formula & functional & remark & result \\
\hline
ZnSe$_{1-x}$Te$_{x}$ (x = 0.3125)/In$_{0.5}$Ga$_{0.5}$As$_{0.875}$P$_{0.125}$ heterostructure on a (001) InP substrate & ML-HSE06 + spin-orbit coupling & this method failed a lab check & CBO (In$_{0.5}$Ga$_{0.5}$As$_{0.875}$P$_{0.125}$ relative to ZnSe$_{0.6875}$Te$_{0.3125}$) -0.64 eV \\
In$_{x}$Al$_{1-x}$P (x = 0.625)/In$_{x}$Al$_{1-x}$As (x = 0.0625) heterostructure on a (001) InP substrate & ML-HSE06 + spin-orbit coupling & this method failed a lab check & CBO (In$_{0.0625}$Al$_{0.9375}$As relative to In$_{0.625}$Al$_{0.375}$P) -0.11 eV \\
Si0.21875Ge0.78125/Si0.625Ge0.375 on Si0.5Ge0.5(001) & ML-HSE06 + spin-orbit coupling & this method failed a lab check & CBO (Si$_{0.625}$Ge$_{0.375}$ relative to Si$_{0.21875}$Ge$_{0.78125}$) -0.28 eV \\
Si$_{1-x}$Ge$_{x}$ (x = 0.65625)/Si$_{1-x}$Ge$_{x}$ (x = 0.8125) heterostructure on a (001) Si$_{0.625}$Ge$_{0.375}$ substrate & ML-HSE06 + spin-orbit coupling & this method failed a lab check & CBO (Si$_{0.1875}$Ge$_{0.8125}$ relative to Si$_{0.34375}$Ge$_{0.65625}$) 0.06 eV \\
AlAs$_{1-x}$P$_{x}$ (x = 0.4375)/Zn$_{x}$Mg$_{1-x}$S (x = 0.9375) heterostructure on a (001) GaAs substrate & ML-HSE06 + spin-orbit coupling & this method failed a lab check & CBO (Zn$_{0.9375}$Mg$_{0.0625}$S relative to AlAs$_{0.5625}$P$_{0.4375}$) 0.12 eV \\
In0.5Ga0.5Sb/Zn0.125Mg0.875S0.125Se0.875 on InP(001) & ML-HSE06 + spin-orbit coupling & this method failed a lab check & CBO (Zn$_{0.125}$Mg$_{0.875}$S$_{0.125}$Se$_{0.875}$ relative to In$_{0.5}$Ga$_{0.5}$Sb) 0.32 eV \\
InAs/Al$_{0.875}$Ga$_{0.125}$As$_{0.9375}$P$_{0.0625}$ heterostructure on a (001) GaAs substrate & ML-HSE06 + spin-orbit coupling & this method failed a lab check & CBO (Al$_{0.875}$Ga$_{0.125}$As$_{0.9375}$P$_{0.0625}$ relative to InAs) 0.80 eV \\
Si0.9375Sn0.0625/Si0.15625Ge0.84375 on Si0.25Ge0.75(001) & ML-HSE06 + spin-orbit coupling & this method failed a lab check & CBO (Si$_{0.15625}$Ge$_{0.84375}$ relative to Si$_{0.9375}$Sn$_{0.0625}$) 0.62 eV \\
AlSb/In$_{0.375}$Al$_{0.625}$As$_{0.4375}$Sb$_{0.5625}$ heterostructure on a (001) GaSb substrate & ML-HSE06 + spin-orbit coupling & this method failed a lab check & CBO (In$_{0.375}$Al$_{0.625}$As$_{0.4375}$Sb$_{0.5625}$ relative to AlSb) -0.34 eV \\
In$_{x}$Al$_{1-x}$As (x = 0.5625)/In$_{0.75}$Al$_{0.25}$As$_{0.375}$P$_{0.625}$ heterostructure on a (110) In$_{0.75}$Ga$_{0.25}$P substrate & ML-HSE06 + spin-orbit coupling & this method failed a lab check & CBO (In$_{0.75}$Al$_{0.25}$As$_{0.375}$P$_{0.625}$ relative to In$_{0.5625}$Al$_{0.4375}$As) 0.00 eV \\
In0.75Ga0.25P/Ge on GaAs(001) & ML-HSE06 + spin-orbit coupling & this method failed a lab check & CBO (Ge relative to In$_{0.75}$Ga$_{0.25}$P) 0.00 eV \\
Zn0.25Cd0.75Se/InAs0.9375P0.0625 on Al0.1875Ga0.8125Sb(110) & ML-HSE06 + spin-orbit coupling & this method failed a lab check & CBO (InAs$_{0.9375}$P$_{0.0625}$ relative to Zn$_{0.25}$Cd$_{0.75}$Se) -0.32 eV \\
ZnS0.625Te0.375/AlAs0.375P0.625 on ZnS0.375Se0.625(110) & ML-HSE06 + spin-orbit coupling & this method failed a lab check & CBO (AlAs$_{0.375}$P$_{0.625}$ relative to ZnS$_{0.625}$Te$_{0.375}$) -0.31 eV \\
Al$_{x}$Ga$_{1-x}$As (x = 0.375)/In$_{0.0625}$Al$_{0.9375}$As$_{0.9375}$P$_{0.0625}$ heterostructure on a (001) GaAs substrate & ML-HSE06 + spin-orbit coupling & this method failed a lab check & CBO (In$_{0.0625}$Al$_{0.9375}$As$_{0.9375}$P$_{0.0625}$ relative to Al$_{0.375}$Ga$_{0.625}$As) -0.21 eV \\
Si$_{1-x}$Ge$_{x}$ (x = 0.125)/In$_{0.25}$Al$_{0.75}$As$_{0.3125}$P$_{0.6875}$ heterostructure on a (001) Al$_{0.6875}$Ga$_{0.3125}$P substrate & ML-HSE06 + spin-orbit coupling & this method failed a lab check & CBO (In$_{0.25}$Al$_{0.75}$As$_{0.3125}$P$_{0.6875}$ relative to Si$_{0.875}$Ge$_{0.125}$) 0.07 eV \\
In$_{0.5}$Al$_{0.0625}$Ga$_{0.4375}$As/Cd$_{x}$Mg$_{1-x}$S (x = 0.75) heterostructure on a (001) In$_{0.5}$Al$_{0.5}$As substrate & ML-HSE06 + spin-orbit coupling & this method failed a lab check & CBO (Cd$_{0.75}$Mg$_{0.25}$S relative to In$_{0.5}$Al$_{0.0625}$Ga$_{0.4375}$As) 0.21 eV \\
Al0.5Ga0.5As0.75P0.25/Ge on GaAs(110) & ML-HSE06 + spin-orbit coupling & this method failed a lab check & CBO (Ge relative to Al$_{0.5}$Ga$_{0.5}$As$_{0.75}$P$_{0.25}$) -0.24 eV \\
InSb/InAs$_{1-x}$Sb$_{x}$ (x = 0.5) heterostructure on a (001) In$_{0.5625}$Al$_{0.4375}$Sb substrate & ML-HSE06 + spin-orbit coupling & this method failed a lab check & CBO (InAs$_{0.5}$Sb$_{0.5}$ relative to InSb) -0.44 eV \\
Zn0.1875Cd0.8125Se/ZnSe on Zn0.625Mg0.375Se(001) & ML-HSE06 + spin-orbit coupling & this method failed a lab check & CBO (ZnSe relative to Zn$_{0.1875}$Cd$_{0.8125}$Se) 0.70 eV \\
Al$_{x}$Ga$_{1-x}$As (x = 0.75)/In$_{x}$Ga$_{1-x}$P (x = 0.875) heterostructure on a (001) In$_{0.375}$Ga$_{0.625}$As substrate & ML-HSE06 + spin-orbit coupling & this method failed a lab check & CBO (In$_{0.875}$Ga$_{0.125}$P relative to Al$_{0.75}$Ga$_{0.25}$As) -0.40 eV \\
In$_{x}$Ga$_{1-x}$As (x = 0.5625)/Al$_{x}$Ga$_{1-x}$As (x = 0.5625) heterostructure on a (001) Si$_{0.375}$Ge$_{0.625}$ substrate & ML-HSE06 + spin-orbit coupling & this method failed a lab check & CBO (Al$_{0.5625}$Ga$_{0.4375}$As relative to In$_{0.5625}$Ga$_{0.4375}$As) 0.70 eV \\
Cd0.0625Mg0.9375S/Ge on AlAs0.625P0.375(001) & ML-HSE06 + spin-orbit coupling & this method failed a lab check & CBO (Ge relative to Cd$_{0.0625}$Mg$_{0.9375}$S) -0.36 eV \\
In$_{x}$Ga$_{1-x}$P (x = 0.3125)/Al$_{0.5625}$Ga$_{0.4375}$As$_{0.6875}$Sb$_{0.3125}$ heterostructure on a (110) In$_{0.5625}$Ga$_{0.4375}$P substrate & ML-HSE06 + spin-orbit coupling & this method failed a lab check & CBO (Al$_{0.5625}$Ga$_{0.4375}$As$_{0.6875}$Sb$_{0.3125}$ relative to In$_{0.3125}$Ga$_{0.6875}$P) 0.12 eV \\
In$_{0.125}$Al$_{0.5625}$Ga$_{0.3125}$P/AlAs$_{1-x}$P$_{x}$ (x = 0.25) heterostructure on a (001) ZnSe substrate & ML-HSE06 + spin-orbit coupling & this method failed a lab check & CBO (AlAs$_{0.75}$P$_{0.25}$ relative to In$_{0.125}$Al$_{0.5625}$Ga$_{0.3125}$P) 0.04 eV \\